ZrRhCu2 intermetallic [No. 99] by ML-r²SCAN → elastic constant (C33) 225 GPa
Zn8Cu5Ir5Pd2 intermetallic [No. 62] by ML-r²SCAN → sunlight absorbed by an opaque piece 38 %
Na3Ca2NpS6 [C2/m] by ML-r2SCAN+rVV10 shifted to the HSE06 gap → onset of direct absorption at 1 per μm 2.2 eV
Fe2TaAl intermetallic [No. 123] by ML-r²SCAN → rms Fermi velocity 3.7 ×10⁵ m/s
Sr3ZnIn9Sb (strontium zinc indium antimonide) [No. 174] by ML-r²SCAN → resistivity times mean free path along best axis 21 ×10⁻¹⁶ Ω m²
BaIrAl6 intermetallic [No. 123] by ML-r²SCAN → formation energy with spin-orbit coupling -0.5 eV/atom
N12H16O2 [No. 14] by ML-r2SCAN+rVV10 → distance to the next valence band 0.00 eV
Ca3InP3 (calcium indium phosphide) [No. 62] by ML-r²SCAN → ionic permittivity 10